## YLuO3/Sr0.5Pb0.5Hf0.5Ti0.5O3 (substrate: CaZrO3(001))
an ML model of a dielectric-dependent hybrid with spin–orbit coupling results
remark: this method failed a lab check
CBM of the second layer relative to the first layer: -2.6 eV

## AgSbO3/PbTiO3 (substrate: CaTi0.75Ge0.25O3(001))
an ML model of a dielectric-dependent hybrid with spin–orbit coupling results
remark: this method failed a lab check
CBM of the second layer relative to the first layer: 1.9 eV

## SrHf0.5Sn0.5O3/LaAl0.75Sc0.25O3 on Ba0.5Pb0.5TiO3(001)
an ML model of a dielectric-dependent hybrid with spin–orbit coupling results
remark: this method failed a lab check
CBM of the second layer relative to the first layer: -0.3 eV

## Ba0.5Pb0.5Hf0.75Ti0.25O3/KTa0.5Nb0.5O3 on BaTiO3(001)
an ML model of a dielectric-dependent hybrid with spin–orbit coupling results
remark: this method failed a lab check
CBM of the second layer relative to the first layer: -1.0 eV

## K0.5Na0.5Ta0.5Nb0.5O3/LaScO3 (substrate: KNbO3(001))
an ML model of a dielectric-dependent hybrid with spin–orbit coupling results
remark: this method failed a lab check
CBM of the second layer relative to the first layer: 2.9 eV

## β-Al0.25In0.5Ga1.25O3/β-(Al0.75In0.25)2O3 (substrate: β-Al0.75In0.25GaO3(−201))
an ML model of a dielectric-dependent hybrid with spin–orbit coupling results
remark: this method failed a lab check
CBM of the second layer relative to the first layer: 1.0 eV

## BiAlO3/NaTaO3 on PbZr0.25Ti0.75O3(001)
an ML model of a dielectric-dependent hybrid with spin–orbit coupling results
remark: this method failed a lab check
CBM of the second layer relative to the first layer: 0.7 eV

## PbSnO3/La0.5Y0.5ScO3 (substrate: SrZr0.25Ti0.75O3(001))
an ML model of a dielectric-dependent hybrid with spin–orbit coupling results
remark: this method failed a lab check
CBM of the second layer relative to the first layer: 2.7 eV

## β-(Al0.25Ga0.75)2O3/β-(Al0.75In0.25)2O3 (substrate: β-In0.25Ga1.75O3(−201))
an ML model of a dielectric-dependent hybrid with spin–orbit coupling results
remark: this method failed a lab check
CBM of the second layer relative to the first layer: 0.7 eV

## β-Al1.25In0.25Ga0.5O3/β-(In0.125Ga0.875)2O3 (substrate: β-Al0.75Ga1.25O3(001))
an ML model of a dielectric-dependent hybrid with spin–orbit coupling results
remark: this method failed a lab check
CBM of the second layer relative to the first layer: -0.9 eV

## KTa0.5Nb0.5O3/NaTaO3 (substrate: SrTiO3(001))
an ML model of a dielectric-dependent hybrid with spin–orbit coupling results
remark: this method failed a lab check
CBM of the second layer relative to the first layer: 0.9 eV

## LaScO3/Sr0.5Pb0.5SnO3 on Ba0.5Pb0.5TiO3(001)
an ML model of a dielectric-dependent hybrid with spin–orbit coupling results
remark: this method failed a lab check
CBM of the second layer relative to the first layer: -2.4 eV

## β-Al0.75In0.25GaO3/β-AlGaO3 (substrate: β-Al1.25Ga0.75O3(010))
an ML model of a dielectric-dependent hybrid with spin–orbit coupling results
remark: this method failed a lab check
CBM of the second layer relative to the first layer: 0.7 eV

## PbSn0.75Ti0.25O3/LaSc0.25Y0.75O3 (substrate: KTaO3(001))
an ML model of a dielectric-dependent hybrid with spin–orbit coupling results
remark: this method failed a lab check
CBM of the second layer relative to the first layer: 2.8 eV

## β-Al1.25In0.5Ga0.25O3/β-AlIn0.25Ga0.75O3 (substrate: β-In0.25Ga1.75O3(−201))
an ML model of a dielectric-dependent hybrid with spin–orbit coupling results
remark: this method failed a lab check
CBM of the second layer relative to the first layer: -0.1 eV

## SrHfO3/Ba0.5Pb0.5SnO3 (substrate: SrZr0.25Hf0.75O3(001))
an ML model of a dielectric-dependent hybrid with spin–orbit coupling results
remark: this method failed a lab check
CBM of the second layer relative to the first layer: -3.0 eV

## NaTa0.25Sb0.75O3/AgNbO3 (substrate: SrTiO3(001))
an ML model of a dielectric-dependent hybrid with spin–orbit coupling results
remark: this method failed a lab check
CBM of the second layer relative to the first layer: -0.7 eV

## β-In0.25Ga1.75O3/β-Al1.25In0.25Ga0.5O3 on β-Al1.25Ga0.75O3(010)
an ML model of a dielectric-dependent hybrid with spin–orbit coupling results
remark: this method failed a lab check
CBM of the second layer relative to the first layer: 1.1 eV

## β-Al1.25In0.25Ga0.5O3/β-Al0.75In0.25GaO3 (substrate: β-Al0.75In0.5Ga0.75O3(001))
an ML model of a dielectric-dependent hybrid with spin–orbit coupling results
remark: this method failed a lab check
CBM of the second layer relative to the first layer: -0.2 eV

## SrTiO3/La0.5Bi0.5AlO3 (substrate: SrTiO3(001))
an ML model of a dielectric-dependent hybrid with spin–orbit coupling results
remark: this method failed a lab check
CBM of the second layer relative to the first layer: 0.7 eV

## BaHf0.25Ti0.75O3/KTaO3 (substrate: SrZrO3(001))
an ML model of a dielectric-dependent hybrid with spin–orbit coupling results
remark: this method failed a lab check
CBM of the second layer relative to the first layer: 0.2 eV

## Ba0.5Sr0.5TiO3/Sr0.5Pb0.5Sn0.75Ti0.25O3 (substrate: Sr0.5Pb0.5Sn0.75Ti0.25O3(001))
an ML model of a dielectric-dependent hybrid with spin–orbit coupling results
remark: this method failed a lab check
CBM of the second layer relative to the first layer: 1.1 eV

## K0.5Ag0.5Nb0.5Sb0.5O3/K0.5Na0.5SbO3 (substrate: YLuO3(001))
an ML model of a dielectric-dependent hybrid with spin–orbit coupling results
remark: this method failed a lab check
CBM of the second layer relative to the first layer: -2.3 eV

## YInO3/La0.5Bi0.5InO3 (substrate: LSAT(001))
an ML model of a dielectric-dependent hybrid with spin–orbit coupling results
remark: this method failed a lab check
CBM of the second layer relative to the first layer: -0.4 eV

## SrSnO3/KTaO3 on PbSn0.5Ti0.5O3(001)
an ML model of a dielectric-dependent hybrid with spin–orbit coupling results
remark: this method failed a lab check
CBM of the second layer relative to the first layer: -0.3 eV

## KTaO3/La0.5Y0.5Sc0.5Lu0.5O3 (substrate: KNbO3(001))
an ML model of a dielectric-dependent hybrid with spin–orbit coupling results
remark: this method failed a lab check
CBM of the second layer relative to the first layer: 3.1 eV

## PbTiO3/PbHf0.5Sn0.5O3 (substrate: KNb0.5Sb0.5O3(001))
an ML model of a dielectric-dependent hybrid with spin–orbit coupling results
remark: this method failed a lab check
CBM of the second layer relative to the first layer: 0.5 eV

## SrHfO3/BiScO3 (substrate: SrZrO3(001))
an ML model of a dielectric-dependent hybrid with spin–orbit coupling results
remark: this method failed a lab check
CBM of the second layer relative to the first layer: -1.8 eV

## BiScO3/KTa0.25Sb0.75O3 on K0.5Ag0.5TaO3(001)
an ML model of a dielectric-dependent hybrid with spin–orbit coupling results
remark: this method failed a lab check
CBM of the second layer relative to the first layer: -1.8 eV

## β-(Al0.375Ga0.625)2O3/β-Al0.75In0.5Ga0.75O3 (substrate: β-Al1.25Ga0.75O3(010))
an ML model of a dielectric-dependent hybrid with spin–orbit coupling results
remark: this method failed a lab check
CBM of the second layer relative to the first layer: -1.0 eV

## BaHf0.75Ti0.25O3/AgSbO3 (substrate: SrZr0.5Hf0.5O3(001))
an ML model of a dielectric-dependent hybrid with spin–orbit coupling results
remark: this method failed a lab check
CBM of the second layer relative to the first layer: -2.6 eV

## NaNbO3/Sr0.5Ca0.5HfO3 (substrate: KTaO3(001))
an ML model of a dielectric-dependent hybrid with spin–orbit coupling results
remark: this method failed a lab check
CBM of the second layer relative to the first layer: 2.8 eV